# Properties predicted by machine learning

ML-DFT (r2SCAN) run on La3FeGa5 [P-62m, No. 189] finished: plasma energy ħω_p = 1.88 eV
ML-r2SCAN+U run on Sr3Y2O5Cl2(001) [I4/mmm, No. 139], from the bulk band edges finished: VBM depth below vacuum = 6.17 eV